In place of calculations or measurements, all entries below give a machine-learned model's estimate of what the named method would yield. Some random noise has been added.

This section concerns the 1NN complex of a single Pt interstitial with an extra Al atom between lattice sites in Sc2O3 (Ia-3), whose neutral complex binding energy in surrogate HSE06 is 1.5 eV.
Estimated pair binding energy (neutral charge states, negative if unbound) for the nearest-neighbour pair of Sb occupying one Si site and Au on the Ge sublattice in SiGe, ordered as zinc blende (the real alloy is random) (surrogate HSE06): 1.3 eV.
Surrogate HSE06 predicts the binding energy (drop in energy from two distant neutral defects to one neutral pair) for a pair of adjacent defects in Si comprising Zr occupying one Si site and one Cr atom in an interstitial position to be 0.8 eV.
Estimated pair binding energy (energy of the isolated neutral defects minus that of the neutral pair) for SiGe, ordered as zinc blende (the real alloy is random) with a single Bi atom replacing Ge sitting right next to one Na atom in an interstitial position (surrogate HSE06): 0.5 eV.
Q: What is the surrogate r2SCAN interfacial segregation energy for TaC on Ge(110) with Co at an interstitial site at the interface (remark: an idealized interface)? A: about -2.7 eV.
For a complex of substitutional Sr on the Ga site and a vacant As site at nearest-neighbour separation in GaAs, we find the surrogate HSE06 binding energy (energy released when two neutral defects form a neutral pair) to be 3.1 eV.
For Be on the Ge sublattice located at the Ge(111)/Al (fcc) boundary (remark: an idealized interface), the surrogate r2SCAN segregation energy (minimum dopant energy over interface sites minus its energy within the semiconductor) is -0.6 eV.
In the surrogate HSE06 description of Mn on a host lattice site paired with an extra Li atom between lattice sites at nearest-neighbour distance in silicon, the neutral-pair binding energy (positive when the pair is more stable than its separate neutral parts) is about 1.40 eV.
For the interfacial work of separation (both surfaces relaxed, impurity retained by the one that binds it more strongly) of Cu(001) in contact with SnO(001) (litharge structure) across an interface containing S at 7.0 atoms per nm² (remark: not checked against measurements), surrogate r2SCAN yields 0.2 J/m².
The binding energy (cost of moving the two defects far apart, all species neutral) that surrogate HSE06 assigns to a pair of adjacent defects in Si (Fd-3m) comprising a substitutional Br atom and interstitial Pt is 2.1 eV.
Estimated relaxed adhesion energy (work per area to split the interface, minimized over which surface keeps the impurity) for Pd(111) in contact with tetragonal zirconia-type ZrO2(101) across an interface containing F at 11.0 atoms per nm² (remark: not checked against measurements) (surrogate r2SCAN): about 1.51 J/m2.
The predicted binding energy of the added interstitial for Mn at an interstitial site trapped by the dopant-decorated vacancy Te3V in Si (Fd-3m) (remark: all defects neutral), using surrogate HSE06, is about 0.9 eV.
The surrogate r2SCAN result for the dopant segregation energy (best interface site relative to the semiconductor interior, negative if the interface is preferred) of an interface between amorphous Y2O3 and SiGe(001) containing one Cl atom in an interstitial position (remark: an idealized interface; a learned potential made the glass) is -5.51 eV.
